Estimated by a model fitted to DFT

[ML-predicted HSE06] Hf0.5Zr0.5O2 in hafnia's polar orthorhombic form, with Hf and Zr in alternate (001) planes, Na replacing a Zr atom next to a P_Zr substitution: binding energy (positive if they attract) (Fermi level at the host's own trapped hole's level) = 0.55 eV
[surrogate HSE06] monoclinic HfO2 (P21/c), Y at a site normally held by Hf paired with the Cu-on-Hf substitution at nearest-neighbour distance (remark: shallow levels aren't counted): transition level for 0/-1 relative to the VBM = 0.89 eV
[estimated HSE06] zinc-blende BAs, single Cu atom replacing B next to substitutional Ca on the B site: complex binding energy, Ca_B(-1) + Cu_B(-1) → Ca_B–Cu_B(-2) = -0.08 eV
[ML-predicted HSE06] wurtzite GaN, Si_Ga-Cu_i pair (remark: shallow levels aren't counted): +2/0 level relative to the VBM = 2.55 eV
[estimated HSE06] zinc-blende SiC, nearest-neighbor pair of B at a Si site and Ag in place of one C atom: binding energy at E_F = the conduction band's bottom = 0.56 eV
[ML-HSE06] crystalline InGaZnO4, with Ga and Zn ordered in rows, complex of N at a site normally held by O and a single Na atom replacing Zn at nearest-neighbour separation (remark: shallow levels aren't counted): thermodynamic charge transition level (+3/-1) from the valence band = 1.55 eV
[surrogate HSE06] corundum (Al2O3), 1NN complex of the C-on-O substitution with a single Se atom replacing O: binding energy for E_F pinned at mid-gap = 1 eV
[surrogate HSE06] diamond-cubic Ge (Fd-3m), complex of a Ba_Ge substitution and substitutional zinc on the germanium sublattice (remark: shallow levels aren't counted): energy of the +1/0 transition above the valence band top = 0.13 eV
[ML-estimated HSE06] bulk 2H-MoS2, S vacancy immediately neighbouring an interstitial Fe atom (remark: shallow levels aren't counted): energy of the +1/0 transition above the valence band top = 0.27 eV
[estimated HSE06] wurtzite AlN (P63mc), one In atom in place of a host Al atom paired with the Zn-on-Al substitution at nearest-neighbour distance (remark: shallow levels aren't counted): +1/0 level below the conduction band minimum = 5.49 eV
[surrogate HSE06] m-ZrO2, C_O-In_Zr complex: binding energy for all-neutral constituents = 3.12 eV
[ML-estimated HSE06] sinoite (Si2N2O), vacancy of O next to interstitial Mn (remark: shallow levels aren't counted): transition level above valence band (+3/+2) = 0.05 eV
[surrogate HSE06] alpha-quartz SiO2 (P3221), one Sc atom in place of a host Si atom paired with one Mg atom in place of a host Si atom at nearest-neighbour distance: binding energy (positive if they attract) (Mg_Si(-1) + Sc_Si(-1) → Mg_Si–Sc_Si(-2)) = -0.18 eV
[surrogate HSE06] zinc-blende GaAs, Ta substituting for Ga paired with the Li interstitial at nearest-neighbour distance (remark: shallow levels aren't counted): (+3/+2) level measured from the valence band maximum = 0.3 eV
[ML-estimated HSE06] zinc-blende SiGe (F-43m), Na_Si substitution paired with a fluorine atom at an interstitial site, an ordered alloy: binding energy (positive if they attract) (between neutral defects) = 1.75 eV
[ML-predicted HSE06] β-Si3N4, Mg on Si's site next to Te on N's site: defect-pair binding energy for Mg_Si(0) + Te_N(+2) → Mg_Si–Te_N(+2) = 4.1 eV